These calculated values have been blurred a little, so none is exact

1. monoclinic HfO2 (P21/c), one Lu atom in place of a host Hf atom next to Sn occupying one Hf site: approximate HSE06 transition level above valence band (0/-1) 0.73 eV